Properties predicted by machine learning.

When Mg₂NiRhSb₂ (space group Ibam, #72) is calculated with ML-r2SCAN, the predicted band gap with SOC is 0.00 eV. We ran ML-r2SCAN on YZnBi₃Pd₉ (space group Cm, #8) and found that its predicted band gap with SOC is 0.00 eV. When Fe₅W(VO₄)₆ (space group P1, #1) is calculated with ML-r2SCAN+U, the predicted band gap with SOC is 0.62 eV. We ran ML-r2SCAN on Y₇NiPd₂ (space group Fdd2, #43) and found that its predicted band gap with SOC is 0.00 eV. When Hf₂SnO₅ (space group P6₃22, #182) is calculated with ML-r2SCAN+rVV10, the predicted band gap with SOC is 2.32 eV. We ran ML-HSE06 on AuP₂O₆ (space group C2/c, #15) and found that its predicted band gap with SOC is 2.57 eV. We ran ML-r2SCAN on Cu₈GeRuO₅ (space group Cm, #8) and found that its predicted band gap with SOC is 0.23 eV. When NiZn₂Te₄ (space group C2/m, #12) is calculated with ML-r2SCAN, the predicted band gap with SOC is 0.00 eV. When Rb₂AuBr₅ (space group Cm, #8) is calculated with ML-HSE06, the predicted band gap with SOC is 1.50 eV. When Fr3CsU4W4O26 (space group P212121) is calculated with ML-r2SCAN, the predicted band gap with SOC is 1.97 eV. When As₆H₅CuOS (space group P2₁2₁2₁, #19) is calculated with ML-HSE06, the predicted band gap with SOC is 2.18 eV. When GaPd6Au (space group P4/mmm) is calculated with ML-r2SCAN, the predicted band gap with SOC is 0.00 eV.